Neural-network predictions for real and hypothetical materials (not simulated directly):

ML-HSE06 on a learned potential's paths run on Mg5NbN5 (Pbcm), Mg migration by the vacancy mechanism, charge: 2, path: the easiest finished: activation barrier for hopping = 1.00 eV